Neural-network predictions for possibly hypothetical materials (not calculations).

Compound & Symmetry & Case & Method & Thermal diffusivity of the lattice [mm²/s] \\
\hline
Ca3ZnO4 & Cmmm & at 300 K & ML-r2SCAN meta-GGA & 1.2 \\
SmKSiS$_{4}$ & #19 & temperature: 300 K & ML-r2SCAN+rVV10 & 0.7 \\